Approximate values: calculated results with some random noise added.

Here the complex binding energy (neutral defects, positive = bound) for the boron–vacancy pair in diamond (carbon) is given by approximate hybrid DFT (HSE06) as about 3.5 eV.
The complex binding energy (neutral defects, positive = bound) for a complex of tellurium incorporated on the arsenic sublattice and sulfur incorporated on the arsenic sublattice in CuAu-type GaInAs2 (compositionally ordered alloy), according to approximate hybrid DFT (HSE06), is -0.53 eV.
Approximate hybrid DFT (HSE06) predicts the complex binding energy (neutral defects, positive = bound) for a complex of an interstitial hydrogen atom and a missing oxygen atom in α-quartz germanium(IV) oxide (#152) to be about 1.02 eV.
According to approximate hybrid DFT (HSE06), the complex binding energy (neutral defects, positive = bound) for a complex of an interstitial nickel atom and germanium on a lattice site in diamond cubic elemental silicon (remark: Ge_Si–Ni_i(0) is lower with its parts further apart) equals 0.1 eV.
Note on a complex of an interstitial hydrogen atom and an interstitial hydrogen atom in rhombohedral lanthanum aluminium oxide: complex binding energy (neutral defects, positive = bound) with approximate hybrid DFT (HSE06) is about 3.67 eV.
According to approximate hybrid DFT (HSE06), the complex binding energy (neutral defects, positive = bound) for a complex of an interstitial chromium atom and carbon on a lattice site in diamond cubic elemental silicon equals 0.7 eV.
With approximate hybrid DFT (HSE06), the complex binding energy (neutral defects, positive = bound) for Mn on Ga's site next to Sc on Ga's site in wurtzite GaN (P63mc) is about 0.38 eV.
The approximate hybrid DFT (HSE06) functional places the complex binding energy (neutral defects, positive = bound) for Cd on Ga's site next to Sc on Ga's site in wurtzite GaN (P63mc) at -0.40 eV.
Modelling a complex of magnesium incorporated on the hafnium sublattice and fluorine incorporated on the oxygen sublattice in HfO2 (hafnium(IV) oxide) (#29) (remark: the host may rearrange around Mg_Hf(0)) with approximate hybrid DFT (HSE06), one finds that the complex binding energy (neutral defects, positive = bound) is 5.53 eV.
Evaluating the complex binding energy (neutral defects, positive = bound) for a complex of an interstitial nitrogen atom and titanium incorporated on the silicon sublattice in 4H-carborundum (#186) (remark: Ti_Si–N_i can rearrange into a lower defect; N_i can rearrange into a lower defect) with approximate hybrid DFT (HSE06) gives about 1.48 eV.
For a complex of selenium on a lattice site and antimony on a lattice site in diamond cubic elemental silicon (#227), we find the approximate hybrid DFT (HSE06) complex binding energy (neutral defects, positive = bound) to be about 0.9 eV.
This section concerns a complex of titanium incorporated on the aluminum sublattice and beryllium incorporated on the aluminum sublattice in wurtzite aluminium nitride (#186), whose complex binding energy (neutral defects, positive = bound) in approximate hybrid DFT (HSE06) is 3.1 eV.
For the complex binding energy (neutral defects, positive = bound) of Sn on Ge's site next to interstitial F in zinc-blende SiGe (F-43m, an ordered alloy) (remark: Sn_Ge–F_i(0) may not be converged; Sn_Ge(0) can rearrange into a lower defect; F_i can rearrange into a lower defect), approximate hybrid DFT (HSE06) yields 0.28 eV.
For reference, the approximate hybrid DFT (HSE06) complex binding energy (neutral defects, positive = bound) for a complex of tin on a lattice site and tin on a lattice site in diamond cubic elemental silicon is -0.36 eV.
System: a complex of nitrogen incorporated on the selenium sublattice and nitrogen incorporated on the selenium sublattice in sphalerite zinc monoselenide; functional: approximate hybrid DFT (HSE06); complex binding energy (neutral defects, positive = bound): 0.51 eV.
